Estimates, from a fitted model

# ML-estimated fundamental gap [eV]; ML-estimated coefficient of thermal conductivity [W/(m K)]; ML-estimated hardness H [GPa]; ML-estimated Debye temperature [K]; ML-estimated volume modulus [GPa]
Mg2ScGaO5 5.31 9 9 634 157
NiGe2(SAs)2 0.76 4.5 4.0 256 42.3
Cs5As5Se12 1.71 0.72 0.60 123 12.0
P2_1 Co2CrTeO7 1.92 3.0 8 467 135
InSI 2.64 1.3 1.0 149 18.8
InGeAsSe 0.81 4.5 2.3 199 35.8
Pnma NaCd2O2 2.10 3.3 2.8 299 76
SbBrCl2F6 3.13 1.0 1.1 153 10.3